Machine-learning estimates, not calculations

formula & theory & remark & ideal work of separation (W_sep) [J m⁻²] \\
\hline
Ru(10-11) (P6_3/mmc) on top of TaB2(0001) (P6/mmm) & ML-estimated r2SCAN+rVV10 & - & 5.98 \\
P-6m2 MoP(10-10) on Pnma Sr2Si(100) & ML-estimated r2SCAN+rVV10 & this method failed a lab check: work of separation & 1.65 \\
CaSnO3(0001) (R-3) on top of PbBr2(001) (Pnma) & ML-estimated r2SCAN+rVV10 & - & 0.39 \\
Ni3P(110) (I-4) on top of Nb5B6(010) (Cmmm) & ML-estimated r2SCAN+rVV10 & - & 4.11 \\
Co(10-11) (P6_3/mmc) on top of Ag(111) (Fm-3m) & ML-estimated r2SCAN+rVV10 & - & 2.61 \\
LiZn(110) (Fd-3m) on top of LiPb(11-20) (R-3m) & ML-estimated r2SCAN+rVV10 & - & 1.39 \\
Cmcm BaPd(111) on Pm-3m YbIn(100) & ML-estimated r2SCAN+rVV10 & - & 1.8 \\
Ta(100) (Im-3m) on top of Pd3S(111) (Cmcm) & ML-estimated r2SCAN+rVV10 & - & 5.16 \\